Properties predicted by machine learning for real and hypothetical materials (not simulated directly).

Q: What does ML-HSE give for SrScGe4N7 (space group P63mc)?
A: The high-frequency dielectric constant ε_∞ is 5.24.

Q: What does ML-HSE give for Si16H20O3 (space group Fddd)?
A: The estimated band gap is 3.62 eV.

Q: What does ML-HSE give for Ca3K2CsF9 (space group R-3, rhombohedral)?
A: The estimated band gap is 8.55 eV.

Task: estimate the ML-G0W0 with spin-orbit coupling result for ordered CdTe0.25Se0.75 (space group I-42m, tetragonal).
Answer: estimated band gap 1.51 eV

Task: estimate the ML model of the study of adsorption in HSE06+D4 (starting from r2SCAN's structures) result for the (121) surface of YZrPt (space group Pnma).
Answer: CH3 adsorption energy (HSE06+D4) -0.36 eV

Task: estimate the ML-r²SCAN result for B3GaP4 (space group P-43m, cubic) (remark: without LO-TO splitting).
Answer: maximum zone-center phonon frequency (no LO-TO splitting) 735 cm-1

Task: estimate the ML-HSE06 + spin-orbit coupling result for MgS0.8125Se0.1875/In0.125Al0.5625Ga0.3125As on AlP(001) (remark: this method failed a lab check).
Answer: ΔE_v (MgS0.8125Se0.1875 relative to In0.125Al0.5625Ga0.3125As) -2.16 eV

Task: estimate the ML-r2SCAN+rVV10 result for amorphous Ge7S50Se43 (remark: a learned potential made the glass).
Answer: material density 3.13 g/cm3